{"compound": "Fm-3m Ni(100) on I4/mmm Ba2ZrS4(001)", "method": "ML-r2SCAN+rVV10 with HSE06 band edges", "remark": "this method failed a lab check", "n-type SBH [eV]": -0.84}
{"compound": "trigonal Mo₂S₂Se₄W", "space_group": "P3m1", "system": "(011̄4) surface plane", "method": "ML-r2SCAN+rVV10", "surface energy per unit area [J/m2]": 1.42}
{"compound": "orthorhombic BaS₄Sc₂", "space_group": "Pnma", "system": "K atom occupying a Ba lattice site, under the most favorable growth conditions for the defect", "method": "ML-r2SCAN+rVV10 with HSE06 band edges", "remark": "further charges may be stable", "energy of defect formation with the Fermi level at the gap centre [eV]": -0.23}
{"compound": "orthorhombic Bi₂₄O₄₁V₂", "space_group": "P222", "system": "T = 300 K", "method": "ML-DFT-r2SCAN", "κL (isotopically pure) [W/m-K]": 0.85}